Estimated by a model fitted to DFT

ML-DFT-HSE06 run on monoclinic HfO2 [P21/c], Te on O's site next to interstitial Be finished: E_bind (positive = bound) for Te_O⁰ + Beᵢ⁺² -> (Te_O-Beᵢ)⁺² = 0.49 eV
ML-predicted DFT-HSE06 run on rutile TiO2 [P42/mnm], interstitial Be next to interstitial H (remark: shallow levels aren't counted) finished: (+3/+1) transition level above the valence band = 3.09 eV
surrogate DFT-HSE06 run on h-boron nitride, nearest-neighbor Niᵢ–Hᵢ pair finished: E_bind (positive = bound) for Hᵢ⁻¹ + Niᵢ⁰ -> (Hᵢ-Niᵢ)⁻¹ = 0.78 eV
ML-predicted DFT-HSE06 run on InGaAs₂ [#115], interstitial tungsten (Wᵢ) diffusion, ordered zinc-blende, 1+ charge state finished: migration barrier = 0.88 eV
estimated DFT-HSE06 run on cassiterite (stannic oxide), nearest-neighbor Hᵢ–Ca_Sn pair finished: E_bind (positive = bound) for Fermi level at the valence band maximum = 0.44 eV
ML-DFT-HSE06 run on 2H-MoS2 [P63/mmc], Zn on Mo's site next to interstitial Be (remark: shallow levels aren't counted) finished: (0/-1) acceptor level above the valence band = 0.72 eV
estimated DFT-HSE06 run on alpha-stannous oxide, nearest-neighbor Sr_Sn–In_Sn pair finished: E_bind (positive = bound) for In_Sn⁻¹ + Sr_Sn⁰ + h⁺ -> (In_Sn-Sr_Sn)⁰ = 0.09 eV
surrogate DFT-HSE06 run on 4H-silicon carbide, nearest-neighbor S_C–Cl_C pair (remark: shallow levels aren't counted) finished: (+3/+1) transition level above the valence band = 1.87 eV
surrogate DFT-r2SCAN run on indium sesquioxide [#206], interstitial iron (Feᵢ) diffusion, bixbyite, neutral charge state finished: migration barrier = 0.77 eV
ML-estimated DFT-HSE06 run on wurtzite aluminum nitride, nearest-neighbor Cᵢ–Hf_Al pair (remark: shallow levels aren't counted) finished: (0/-1) acceptor level above the valence band = 3.19 eV
ML-DFT-r2SCAN run on Ru [P63/mmc], Cr migration by the vacancy mechanism, hcp, on Ru's site, paired with a vacancy of Ru finished: migration barrier = 2.17 eV
ML-estimated DFT-HSE06 run on 2H-tungsten diselenide, nearest-neighbor Kᵢ–Cuᵢ pair (remark: shallow levels aren't counted) finished: (+1/0) donor level above the valence band = 1.35 eV